Machine-learning estimates, not calculations

Formula  Space group  System  Theory  Result
bixbyite In2O3  -  complex of a Mg_In substitution and a Co interstitial  estimated HSE06  binding energy (positive if they attract) (Mg_In(-1) + Co_i(+1) → Mg_In–Co_i(0)) 0.72 eV
3C-SiC  -  Sc at a Si site beside Pt replacing a C atom  ML-predicted HSE06  complex binding energy, Pt_C(0) + Sc_Si(-1) → Pt_C–Sc_Si(-1) 0.91 eV
diamond cubic Si  Fd-3m  Mn interstitial immediately neighbouring interstitial Ni  ML-HSE06  defect-pair binding energy for Mn_i(+2) + Ni_i(0) → Mn_i–Ni_i(+2) 0.22 eV
diamond  -  N at an interstitial site paired with S on the C sublattice at nearest-neighbour distance  surrogate HSE06  binding energy when E_F lies at the conduction band's bottom 2.28 eV
monoclinic Ga2O3  -  extra Fe atom between lattice sites as a nearest neighbour of one Cu atom in an interstitial position  ML-predicted HSE06  complex binding energy for total charge +1 0.38 eV
alpha-quartz SiO2  P3221  F on O's site next to Sc on Si's site  estimated HSE06  fixed-charge binding energy (q = +1) 1.55 eV
α-Ge  -  P on Ge's site next to S on Ge's site  ML-HSE06  binding energy of the neutral pair 0.92 eV
ZrSiO4  I41/amd  1NN complex of the K_Si substitutional defect with substitutional Sc on the Zr site  surrogate HSE06  charge-neutral pair binding energy 1.85 eV
cassiterite (SnO2)  -  Cr interstitial neighboring a vanadium interstitial  ML-predicted HSE06  binding energy of the complex (Cr_i[2+] + vanadium_i[3+] ⇌ (Cr_i-vanadium_i)[5+], positive means attraction) -1.49 eV
rutile TiO2  P42/mnm  nearest-neighbor pair of yttrium on the titanium site and a selenium atom occupying an oxygen site  surrogate HSE06  pair binding energy at total charge +3 0.34 eV
hexagonal La2O3  -  Li_La-V_O complex  ML-predicted HSE06  complex binding energy for total charge +2 0.96 eV
bulk 2H-WSe2  -  complex of a F atom occupying a Se site and In at a W site  estimated HSE06  binding energy associated with F_Se(+1) + In_W(-1) → F_Se–In_W(0) 1.3 eV